At the ML-r2SCAN shifted to the HSE06 gap level, Na8Si7O18 in R-3m, #166 shows a static refractive index n(0) of 1.563.

At the ML-r2SCAN+rVV10 shifted to the HSE06 gap level, the cesium tantalum bromide CsTaBr6 in F-43m, #216 shows a static refractive index n(0) of 2.04.

According to ML-r2SCAN shifted to the HSE06 gap, the thallium cadmium zirconium fluoride TlCdZrF7 in Cmcm, #63 has a static refractive index n(0) of 1.63.

At the ML-r2SCAN shifted to the HSE06 gap level, Ho3PON4 in I4/mcm, #140 shows a static refractive index n(0) of 2.40.

At the ML-r2SCAN shifted to the HSE06 gap level, Ca2ZrTiPb2O10 in P-1, #2 shows a static refractive index n(0) of 2.15.

According to ML-r2SCAN shifted to the HSE06 gap, K2BeH4 in Pnma has a static refractive index n(0) of 1.61.

At the ML-r2SCAN shifted to the HSE06 gap level, NaSF5 in Pnma, #62 shows a static refractive index n(0) of 1.466.

According to ML-r2SCAN+U shifted to the HSE06 gap, the lanthanum iron oxide La4FeO8 in Cmmm, #65 has a static refractive index n(0) of 2.15.

According to ML-r2SCAN shifted to the HSE06 gap, NaCoPtO4 in Imma has a static refractive index n(0) of 2.29.

At the ML-r2SCAN+U shifted to the HSE06 gap level, Li6V6Cr3P8H6O41 in P21/c, #14 shows a static refractive index n(0) of 1.75.

According to ML-r2SCAN+rVV10 shifted to the HSE06 gap, H30C24S5N4O9 in P21, #4 has a static refractive index n(0) of 1.76.

At the ML-r2SCAN shifted to the HSE06 gap level, the rubidium bismuth telluride Rb5BiTe4 in Immm, #71 shows a static refractive index n(0) of 2.29.

According to ML-r2SCAN+rVV10 shifted to the HSE06 gap, CdGeP2 in I-42d has a static refractive index n(0) of 3.19.

At the ML-r2SCAN+U shifted to the HSE06 gap level, TiZn3Sn2(PO4)6 in P1, #1 shows a static refractive index n(0) of 1.72.

According to ML-r2SCAN+rVV10 shifted to the HSE06 gap, C3F3O2Cu2N3 in P63mc, #186 has a static refractive index n(0) of 1.74.

At the ML-r2SCAN+rVV10 shifted to the HSE06 gap level, the potassium protactinium phosphide KPaP2 in R-3m, #166 shows a static refractive index n(0) of 2.96.

According to ML-r2SCAN+rVV10 shifted to the HSE06 gap, the francium sodium silver bromide FrNaAg2Br4 in I222, #23 has a static refractive index n(0) of 1.85.

At the ML-r2SCAN+rVV10 shifted to the HSE06 gap level, P20H20MnN6O10 in P-1, #2 shows a static refractive index n(0) of 1.89.

According to ML-r2SCAN shifted to the HSE06 gap, Li8BrCl2OF3 in Imma has a static refractive index n(0) of 1.594.

According to ML-r2SCAN shifted to the HSE06 gap, the francium potassium ruthenium fluoride Fr2KRuF6 in Fm-3m, #225 has a static refractive index n(0) of 1.586.

At the ML-r2SCAN shifted to the HSE06 gap with spin–orbit coupling level, Tl2MnSiTe4 in I-42m, #121 shows a static refractive index n(0) of 3.37.

According to ML-r2SCAN+rVV10 shifted to the HSE06 gap, RbAgH6Se2S2 in P1 has a static refractive index n(0) of 1.88.

At the ML-r2SCAN shifted to the HSE06 gap level, SrCaGaSnN in P21/m, #11 shows a static refractive index n(0) of 3.45.

At the ML-r2SCAN+U shifted to the HSE06 gap level, Ca5FeMo4O15 in P1 shows a static refractive index n(0) of 2.56.

According to ML-r2SCAN+rVV10 shifted to the HSE06 gap, C4H8CaO10P2 in P2/c, #13 has a static refractive index n(0) of 1.576.

At the ML-r2SCAN shifted to the HSE06 gap level, RbNaZnO2 in I-4m2 shows a static refractive index n(0) of 1.77.

According to ML-r2SCAN+U shifted to the HSE06 gap, SrCa3Fe7As2O20 in P21, #4 has a static refractive index n(0) of 2.18.

At the ML-r2SCAN+rVV10 shifted to the HSE06 gap level, Ga2O2Cl in P-1 shows a static refractive index n(0) of 1.97.

According to ML-r2SCAN+rVV10 shifted to the HSE06 gap, HPbC2S2N5 in C2/c, #15 has a static refractive index n(0) of 2.15.

According to ML-r2SCAN+U shifted to the HSE06 gap, quadruple perovskite PrCu3Fe4O12 has a static refractive index n(0) of 2.78.

At the ML-r2SCAN+rVV10 shifted to the HSE06 gap level, C4H12AsP in P-1, #2 shows a static refractive index n(0) of 1.76.

According to ML-r2SCAN shifted to the HSE06 gap, Ge7Bi4PbO22 in P1, #1 has a static refractive index n(0) of 1.98.